{"compound": "TiCo₄Rh", "space_group": "No. 216", "method": "ML-r2SCAN meta-GGA", "small-sphere absorption in water over the 700–1350 nm range [μm²/μm³]": 3.64}